Estimates, from a fitted model

Table. ML-estimated atomic volume [Å³].
CeCuOP: 15.93
Co₃Dy₂Ge₅: 16.24
Al₃Cu₄O₁₆Pr₂Sc₃: 10.93
BrCuH₆Si₂: 14.23
ClSbSe: 26.8
NbYZr: 24.2
AgLaO₉Se₂: 14.70
C9SeF5: 13.19
La₃LuS₆: 24.2
Nb0.92S0.08Sb2: 22.5
BaCo₃F₃H₃O₃ (P6₃/m): 11.06
H₈N₂O₃P₂W (C2): 10.58
Cu6H15C6NO5: 10.26
LaFe2Te2: 22.6
MnPb3F10: 14.49
MgSbTb: 25.5